These calculated values have been blurred a little, so none is exact

approximate HSE06 predicts that the first-neighbour pair formed by the Lu_Hf substitutional defect and W at a site normally held by Hf in monoclinic HfO2 [P21/c] has a ε(-1/-2) referenced to the valence band edge of 5.26 eV.